At the ML-r²SCAN level, largely disordered La on amorphous ZrO2 (remark: a learned potential made the glass; this method failed a lab check) shows an effective work function of the metal on the dielectric of 3.56 eV.
At the ML-r²SCAN level, TcW/Al2O3 (remark: a learned potential made the glass; this method failed a lab check) shows an effective work function of the metal on the dielectric of 4.12 eV.
According to ML-r²SCAN, crystalline Ta3W/HfO2, with 4.5 O/nm² at the interface (remark: a learned potential made the glass; this method failed a lab check) has an effective work function of the metal on the dielectric of 3.88 eV.
According to ML-r²SCAN, crystalline NbAlN2/SiO2 (remark: a learned potential made the glass; this method failed a lab check) has an effective work function of the metal on the dielectric of 3.97 eV.
At the ML-r²SCAN level, crystalline WN/HfSiO4, with 2 O/nm² at the interface (remark: a learned potential made the glass; this method failed a lab check) shows an effective work function of the metal on the dielectric of 4.60 eV.
At the ML-r²SCAN level, Zr3Nb on amorphous ZrO2 (remark: a learned potential made the glass; this method failed a lab check) shows an effective work function of the metal on the dielectric of 3.73 eV.
At the ML-r²SCAN level, InHf/HfO2 (remark: a learned potential made the glass; this method failed a lab check) shows an effective work function of the metal on the dielectric of 3.66 eV.
According to ML-r²SCAN, largely disordered LuNi/ZrO2 (remark: a learned potential made the glass; this method failed a lab check) has an effective work function of the metal on the dielectric of 3.52 eV.
At the ML-r²SCAN level, crystalline Al3Nb on amorphous Al2O3 with 4.5 O/nm² between them (remark: a learned potential made the glass; this method failed a lab check) shows an effective work function of the metal on the dielectric of 3.66 eV.
According to ML-r²SCAN, Rh3Fe/Al2O3 (remark: a learned potential made the glass; this method failed a lab check) has an effective work function of the metal on the dielectric of 4.78 eV.
At the ML-r²SCAN level, largely disordered Al3Pb/Al2O3, with 4.5 O/nm² at the interface (remark: a learned potential made the glass; this method failed a lab check) shows an effective work function of the metal on the dielectric of 3.55 eV.
At the ML-r²SCAN level, W3Zr/HfO2 (remark: a learned potential made the glass; this method failed a lab check) shows an effective work function of the metal on the dielectric of 3.65 eV.
According to ML-r²SCAN, Rh3W/ZrO2 (remark: a learned potential made the glass; this method failed a lab check) has an effective work function of the metal on the dielectric of 4.51 eV.
At the ML-r²SCAN level, AlRh on amorphous HfO2 (remark: a learned potential made the glass; this method failed a lab check) shows an effective work function of the metal on the dielectric of 4.00 eV.
At the ML-r²SCAN level, Pb3Ir/SiO2 (remark: a learned potential made the glass; this method failed a lab check) shows an effective work function of the metal on the dielectric of 3.86 eV.
At the ML-r²SCAN level, largely disordered PtTi/HfO2, with 2 O/nm² at the interface (remark: a learned potential made the glass; this method failed a lab check) shows an effective work function of the metal on the dielectric of 3.95 eV.
At the ML-r²SCAN level, HfTl/SiO2 (remark: a learned potential made the glass; this method failed a lab check) shows an effective work function of the metal on the dielectric of 3.99 eV.
At the ML-r²SCAN level, Cu3Pd/Al2O3 (remark: a learned potential made the glass; this method failed a lab check) shows an effective work function of the metal on the dielectric of 4.46 eV.
According to ML-r²SCAN, RuSc/Al2O3, with 2 O/nm² at the interface (remark: a learned potential made the glass; this method failed a lab check) has an effective work function of the metal on the dielectric of 3.61 eV.
At the ML-r²SCAN level, largely disordered Y3Ru/HfSiO4 (remark: a learned potential made the glass; this method failed a lab check) shows an effective work function of the metal on the dielectric of 3.66 eV.
According to ML-r²SCAN, crystalline TiV/ZrO2 (remark: a learned potential made the glass; this method failed a lab check) has an effective work function of the metal on the dielectric of 3.62 eV.
At the ML-r²SCAN level, crystalline W3Pt on amorphous ZrO2 with 2 O/nm² between them (remark: a learned potential made the glass; this method failed a lab check) shows an effective work function of the metal on the dielectric of 4.24 eV.
At the ML-r²SCAN level, PdTa/HfO2, with 2 O/nm² at the interface (remark: a learned potential made the glass; this method failed a lab check) shows an effective work function of the metal on the dielectric of 4.14 eV.
According to ML-r²SCAN, Sc3Y/HfO2 (remark: a learned potential made the glass; this method failed a lab check) has an effective work function of the metal on the dielectric of 3.34 eV.